Learned estimates of DFT results for possibly hypothetical materials (not calculations)

formula	symmetry	case	method	percent of lattice heat conduction due to interband phonon tunneling
BaReAsO7	#2	at T = 300 K	ML-r²SCAN	26
RaNi2(PO4)2	#148	at T = 300 K	ML-r2SCAN+U	5
BaMn3(As2O7)2	#14	at T = 300 K	ML-r2SCAN+U	24
WO2F2	Cmcm	at 300 K	ML-r2SCAN+rVV10	4
Sr4HfSiGe2O12	#8	at T = 300 K	ML-r²SCAN	17
Na8TiAs4 (sodium titanium arsenide)	#13	at T = 300 K	ML-r2SCAN+rVV10	24
CrTi2S7 (chromium titanium sulfide)	#5	at T = 300 K	ML-r2SCAN+rVV10	4
ZrH2S	R3m	at 300 K	ML-r²SCAN	0
InCuS3 (indium copper sulfide)	#4	at T = 300 K	ML-r2SCAN+rVV10	5
La5Sc3O12 (lanthanum scandium oxide)	#24	at T = 300 K	ML-r²SCAN	17
Co3Al5O12	Ia-3d	at 300 K	ML-r²SCAN	19
CrTaO4	Imma	at 300 K	ML-r2SCAN+U	2
MgSnAs(PO4)2Cl2	P-1	at 300 K	ML-r2SCAN+U	25
Si3O4	C2	at 300 K	ML-r²SCAN	3
LiZn(CO3)(OK)	#146	at T = 300 K	ML-r²SCAN	24
La2Te3	R-3	at 300 K	ML-r2SCAN+rVV10	7
MnMo3RuBr6F12	#2	at T = 300 K	ML-r2SCAN+U	15
BaYAgTe2S	#63	at T = 300 K	ML-r2SCAN+rVV10	6
Ba2CaTeO6	#12	at T = 300 K	ML-r²SCAN	25
ordered AlAs0.5Sb0.5	#115	at T = 300 K	ML-r²SCAN	0
Co2HfO5 (cobalt hafnium oxide)	#13	at T = 300 K	ML-r²SCAN	4
Mg3IrO6 (magnesium iridium oxide)	#14	at T = 300 K	ML-r²SCAN	15
Li3La2(SbO4)3	#148	at T = 300 K	ML-r2SCAN+U	11
AgGaP2S6	#5	at T = 300 K	ML-r²SCAN	19